ML-r²SCAN+U+rVV10 predicts that RbNa$_{2}$CrMoBr$_{8}$ (I222) has a distance to the next valence band of its spin of 0.035 eV.
ML-r²SCAN+rVV10 gives LiPuH$_{2}$Br$_{8}$ (P$\bar{1}$) a distance to the next valence band of its spin of 0.035 eV.
ML-r²SCAN+rVV10 gives C18H24CuN2O12 (P-1) a distance to the next valence band of its spin of 0.619 eV.
ML-r²SCAN+U gives MnBO$_{3}$ (Cm) a distance to the next valence band of its spin of 0.596 eV.
ML-r²SCAN+U predicts that ZnMoF$_{6}$ (R$\bar{3}$) has a distance to the next valence band of its spin of 0.000 eV.
ML-r²SCAN+U predicts that Ba$_{7}$Er$_{4}$MgV$_{12}$O$_{44}$ (P$\bar{1}$) has a distance to the next valence band of its spin of 0.008 eV.
ML-r²SCAN+rVV10 predicts that C$_{26}$H$_{22}$Cu$_{3}$N$_{8}$O$_{10}$ (P$\bar{1}$) has a distance to the next valence band of its spin of 0.101 eV.
ML-r²SCAN+U predicts that KRuF4 (P21/c) has a distance to the next valence band of its spin of 0.003 eV.
ML-DFT (r2SCAN) predicts that K7CaGd2B15O30 (R32) has a distance to the next valence band of its spin of 0.020 eV.
ML-r²SCAN+U predicts that Na$_{4}$VScO$_{6}$ (C2) has a distance to the next valence band of its spin of 0.024 eV.
ML-DFT (r2SCAN) predicts that La$_{3}$Mg$_{2}$CuO$_{9}$ (P2$_{1}$/c) has a distance to the next valence band of its spin of 0.000 eV.
ML-r²SCAN+U gives Gd$_{2}$NiO$_{4}$ (P2$_{1}$) a distance to the next valence band of its spin of 0.105 eV.
ML-DFT (r2SCAN) gives ordered Na$_{1.5}$K$_{0.5}$RuO$_{3}$ (C2/m) a distance to the next valence band of its spin of 0.048 eV.
ML-r²SCAN+rVV10 gives KGdSeO (R3m) a distance to the next valence band of its spin of 0.007 eV.
ML-r²SCAN+U+rVV10 gives Tl2CaMnCl6 (R-3) a distance to the next valence band of its spin of 0.009 eV.
ML-r²SCAN+U predicts that CoSc4O7 (Cmcm) has a distance to the next valence band of its spin of 0.015 eV.
ML-r²SCAN+U+rVV10 predicts that Fr$_{2}$TlMn$_{2}$Cl$_{7}$ (I4/mmm) has a distance to the next valence band of its spin of 0.000 eV.
ML-r²SCAN+U gives NiSc$_{2}$GeO$_{6}$ (R3) a distance to the next valence band of its spin of 0.001 eV.
ML-r²SCAN+U gives NiSc$_{2}$O$_{4}$ (P4$_{1}$22) a distance to the next valence band of its spin of 0.000 eV.
ML-r²SCAN+rVV10 predicts that Fr$_{2}$ReF$_{6}$ (Fm$\bar{3}$m) has a distance to the next valence band of its spin of 0.002 eV.
ML-DFT (r2SCAN) gives TlCuAsO$_{4}$ (C2/c) a distance to the next valence band of its spin of 0.007 eV.
ML-r²SCAN+rVV10 predicts that CsCuPuS$_{3}$ (Cmcm) has a distance to the next valence band of its spin of 0.056 eV.
ML-r²SCAN+U predicts that Li$_{2}$NbMoF$_{8}$ (P$\bar{1}$) has a distance to the next valence band of its spin of 0.669 eV.
ML-r²SCAN+rVV10 predicts that K₄CeBi₃O₈ (potassium cerium bismuth oxide) (R3̄m, no. 166) has a distance to the next valence band of its spin of 2.119 eV.
ML-r²SCAN+U predicts that SrMn(SO4)2 (P21) has a distance to the next valence band of its spin of 0.010 eV.
ML-r²SCAN+rVV10 predicts that Cs₂CeSe₃ (cesium cerium selenide) (C2/m, no. 12) has a distance to the next valence band of its spin of 0.000 eV.
ML-r²SCAN+rVV10 gives RbLi₂CeSb₂ (rubidium lithium cerium antimonide) (P3̄m1, no. 164) a distance to the next valence band of its spin of 0.011 eV.
ML-r²SCAN+U gives Cd$_{6}$Co$_{3}$RhO$_{12}$ (P$\bar{1}$) a distance to the next valence band of its spin of 0.045 eV.
ML-r²SCAN+U gives Ca$_{2}$Y$_{2}$NiMnO$_{8}$ (Cm) a distance to the next valence band of its spin of 0.210 eV.
ML-DFT (r2SCAN) gives LiGdAuAl (F$\bar{4}$3m) a distance to the next valence band of its spin of 0.233 eV.
ML-r²SCAN+U gives PbVSb$_{2}$O$_{8}$ (P2$_{1}$/c) a distance to the next valence band of its spin of 0.001 eV.
ML-r²SCAN+U+rVV10 gives K2LiVCl6 (C2/m) a distance to the next valence band of its spin of 0.034 eV.